ML-r2SCAN+rVV10 gives C9H9Cl3 (P-1, no. 2) an electron effective mass m_n* (density of states) of 4.0 m_e.